Estimated by a model fitted to DFT

compound, functional, remark, work of separation [J m-2]
P4/mbm Hf3Si2(110) on R-3c Al6Ge5(10-11), surrogate r²SCAN+rVV10, this method failed a lab check: work of separation, 3.77
R32 Ga7Te10(01-12) on Fm-3m K2SnCl6(110), surrogate r²SCAN+rVV10, -, 0.31
P-3m1 Ta2C(0001) on C2/m Pt3Si(110), surrogate r²SCAN+rVV10, -, 5.64
C2/m NbSb2(20-1) on P63/mmc C(0001), surrogate r²SCAN+rVV10, -, 0.35
Pm-3m Sr3SnO(110)/I4/m Nb5Te4(100) junction, surrogate r²SCAN+rVV10, -, 0.49
P21/m HfTe3(001) on Pnma ThSe2(001), surrogate r²SCAN+rVV10, this method failed a lab check: work of separation, 0.58
Fm-3m Co2MnAl(100)/Im-3m Nb(100) junction, surrogate r²SCAN+rVV10, -, 4.28
Im-3m Ta(110) on Pm-3m BaSnO3(100), surrogate r²SCAN+rVV10, this method failed a lab check: work of separation, 3.22
Fm-3m TiN(100) on Ia-3 Ho2O3(110), surrogate r²SCAN+rVV10, this method failed a lab check: work of separation, 1.79
Pm-3m CoAl(110)/P21/m PbTi3O7(100) junction, surrogate r²SCAN+rVV10, this method failed a lab check: work of separation, 1.04
P-3m1 TiSe2(0001)/R-3m GeSb2Te4(0001) junction, surrogate r²SCAN+rVV10, this method failed a lab check: work of separation, 0.29
Fm-3m TiC(100)/Fm-3m KH(100) junction, surrogate r²SCAN+rVV10, this method failed a lab check: work of separation, 0.42
P-6m2 WC(10-10) on Fm-3m AgBr(110), surrogate r²SCAN+rVV10, this method failed a lab check: work of separation, 1.02
Cmcm Nb2B3(111)/Pnma PdGe(101) junction, surrogate r²SCAN+rVV10, -, 2.88
Fe(110) on top of tungsten carbide-type TaN(10−10), surrogate r²SCAN+rVV10, "this method has passed no lab check, and failed one on pairs that react", 3.08
P-6m2 NbN(10-12) on Pnma Ni2Si(001), surrogate r²SCAN+rVV10, -, 4.14
Pm-3n V3Ge(110) on F-43m BeTe(110), surrogate r²SCAN+rVV10, this method failed a lab check: work of separation, 2.42
P4/nmm HfSiS(001)/P63/m Nb3Se4(11-20) junction, surrogate r²SCAN+rVV10, -, 0.47
R-3m NaYS2(0001) on P2/c GdTaO4(010), surrogate r²SCAN+rVV10, -, 0.41
Pm-3m FeNi3(100) on Pnma SrCaSn(100), surrogate r²SCAN+rVV10, this method failed a lab check: work of separation, 1.61
P4/mmm TiAl(101) on Cmc21 Y3GaO6(110), surrogate r²SCAN+rVV10, this method failed a lab check: work of separation, 1.3
Immm Li2PdO2(011) on Pbcm CaNb2O4(010), surrogate r²SCAN+rVV10, -, 1.3
Fm-3m LaS(100)/Pnma SrCaSi(001) junction, surrogate r²SCAN+rVV10, this method failed a lab check: work of separation, 0.86
I41/amd Mo2N(101) on Pnma TcP3(100), surrogate r²SCAN+rVV10, this method failed a lab check: work of separation, 3.86